Q: What does ML-HSE06+D3 give for As1 Pt1 Te1 (Pbcn, No. 60)?
A: The formation energy is -0.4 eV/atom.